Within ML-r²SCAN, an In5RuY6(1 0 0) slab (Cmmm) is found to have a work function Φ of 3.61 eV.

GeSbS glass (atomic ratio Ge:Sb:S = 18:18:64) was studied in ML-HSE (remark: a learned potential made the glass), where its predicted bandgap without tail states equals 2.85 eV.